Surrogate-model predictions

With ML-predicted r2SCAN+rVV10, we obtain for orthorhombic perovskite BaTiO<sub>3</sub>(100) covered by Ir(110) (remark: this method failed a lab check: work of separation) a work of separation of 2.2 J/m².
Calculations on Bi<sub>4</sub>Si<sub>3</sub>O<sub>12</sub>(110) covered by LuRh<sub>2</sub>(110) with ML-predicted r2SCAN+rVV10 (remark: this method failed a lab check: work of separation) yield a work of separation of 2.2 J/m².
Calculations on ZrC(100) covered by Sn(101) with ML-predicted r2SCAN+rVV10 yield a work of separation of 1.8 J/m².
With ML-predicted r2SCAN+rVV10, we obtain for Fd-3m LaRu2(111) on P6/mmm La10Si8O3(10-10) a work of separation of 2.3 J/m².
Calculations on hexagonal GaN(11-20) covered by β-Co(110) with ML-predicted r2SCAN+rVV10 (remark: this method failed a lab check: work of separation) yield a work of separation of 2.3 J/m².
With ML-predicted r2SCAN+rVV10, we obtain for TlCl(100) covered by Ca<sub>3</sub>Ti<sub>2</sub>O<sub>7</sub>(100) a work of separation of 0.4 J/m².
Calculations on Ir(110) covered by In(101) with ML-predicted r2SCAN+rVV10 yield a work of separation of 3.7 J/m².
Calculations on Pm-3m LaZn(100) on Fm-3m NbN(100) with ML-predicted r2SCAN+rVV10 yield a work of separation of 2 J/m².
Calculations on KBr(100) covered by Fe<sub>3</sub>Al<sub>2</sub>Si<sub>3</sub>(001) with ML-predicted r2SCAN+rVV10 yield a work of separation of 0.5 J/m².
Calculations on the K(110)/ZrSi(210) interface with ML-predicted r2SCAN+rVV10 (remark: this method has passed no lab check, and failed one on pairs that react) yield a work of separation of 0.9 J/m².
Calculations on K<sub>2</sub>SnCl<sub>6</sub>(100) covered by PdTe(10-10) with ML-predicted r2SCAN+rVV10 (remark: this method failed a lab check: work of separation) yield a work of separation of 0.2 J/m².
With ML-predicted r2SCAN+rVV10, we obtain for cubic CdSe(110) covered by BeO(11-20) a work of separation of 0.2 J/m².
Calculations on Ra(110) covered by Cr(100) with ML-predicted r2SCAN+rVV10 yield a work of separation of 1.2 J/m².
Calculations on V(111) covered by HfSiS(001) with ML-predicted r2SCAN+rVV10 yield a work of separation of 2.4 J/m².
With ML-predicted r2SCAN+rVV10, we obtain for Bi<sub>2</sub>O<sub>2</sub>Te(101) covered by Sc<sub>2</sub>C(0001) (remark: this method failed a lab check: work of separation) a work of separation of 3.6 J/m².
Calculations on hexagonal NbN(10-10) covered by PtCoO<sub>2</sub>(01-12) with ML-predicted r2SCAN+rVV10 yield a work of separation of 2.4 J/m².